* amorphous SiO2/HfO2 with an oxide layer of 75% W and 25% Zn: ML-r²SCAN (remark: a learned potential made the glass; this method failed a lab check; the HfO2 is largely crystalline) ΔVt -0.198 V
* Cd0.5625Hg0.4375Te/Cd0.25Mg0.75Se0.25Te0.75 on a (001) MgTe substrate: ML-HSE06+SOC (remark: this method failed a lab check) valence band offset (Hg0.4375Cd0.5625Te relative to Cd0.25Mg0.75Se0.25Te0.75) 0.79 eV
* Cd3 F2 Te2 (space group Cm): ML-r2SCAN+rVV10 hole effective mass m_h* 0.57 m_0
* a-In25.4Si9Zn4.7O60.9: ML-r2SCAN+rVV10 (remark: a learned potential made the glass) Young's modulus 96 GPa